Surrogate-model predictions

[ML-estimated r²SCAN+rVV10] I-42m V3S(110) on F-43m SiC(100) (remark: this method failed a lab check: work of separation): work of separation = 4.84 J m⁻²
[ML-estimated r²SCAN+rVV10] P6/mmm BaAg5(10-10) on Fd-3m LaMg2(100): work of separation = 1.94 J m⁻²
[ML-estimated r²SCAN+rVV10] film of 4H SiC(10-10) on zircon-type YVO4(110): work of separation = 2.22 J m⁻²
[ML-estimated r²SCAN+rVV10] P6/mmm YB2(11-20) on Fm-3m Li3Sb(110) (remark: this method failed a lab check: work of separation): work of separation = 1.38 J m⁻²
[ML-estimated r²SCAN+rVV10] Pnma BaH2(001) on Fm-3m LaP(100): work of separation = 0.75 J m⁻²
[ML-estimated r²SCAN+rVV10] Pm-3m ZrRh3(111) on Fdd2 PtF4(010) (remark: this method failed a lab check: work of separation): work of separation = 4.23 J m⁻²
[ML-estimated r²SCAN+rVV10] film of monoclinic CuAl(11-2) on cubic TmAu(110): work of separation = 2.54 J m⁻²
[ML-estimated r²SCAN+rVV10] film of hexagonal TaS2(0001) on body-centered cubic Ag3PO4(110) (remark: this method failed a lab check: work of separation): work of separation = 0.7 J m⁻²
[ML-estimated r²SCAN+rVV10] film of hexagonal Co(10-10) on trigonal SrMg2Sb2(0001) (remark: this method failed a lab check: work of separation): work of separation = 1.95 J m⁻²
[ML-estimated r²SCAN+rVV10] film of cubic Sc3InN(100) on rhombohedral Bi2GeTe4(0001) (remark: this method failed a lab check: work of separation): work of separation = 1.93 J m⁻²
[ML-estimated r²SCAN+rVV10] film of cubic Ge(110) on monoclinic Sb2AsS2(20-1): work of separation = 0.62 J m⁻²
[ML-estimated r²SCAN+rVV10] film of cubic TaN(100) on tetragonal FePt(001): work of separation = 3.52 J m⁻²